{"formula": "Cs4O5Rb2Zn2", "sg": "C2/m", "case": "Zn–Cs antisite pair, charge: 0", "xc": "ML-r2SCAN+rVV10", "energy to exchange two nearby atoms [eV]": 2.13}
{"formula": "non-crystalline Ga0.86Si0.14O1.57", "xc": "ML-r2SCAN+rVV10", "remark": "a learned potential made the glass", "Young's modulus [GPa]": 105}
{"formula": "non-crystalline Si0.51La0.43Ti0.06O1.785", "xc": "ML-r²SCAN", "remark": "a learned potential made the glass", "formation energy [eV/atom]": -3.33}
{"formula": "GaAs0.8125Sb0.1875/In0.6875Al0.25Ga0.0625As on In0.125Ga0.875P(110)", "xc": "ML-HSE06+SOC", "remark": "this method failed a lab check", "hole barrier from the first layer into the second [eV]": 0.17}